Rough figures, taken from calculations and perturbed at random

wurtzite AlN, one Zr atom in place of a host Al atom next to a vacant Al site by approximate HSE06 → charge transition level (-1/-2) below the conduction band minimum 4.19 eV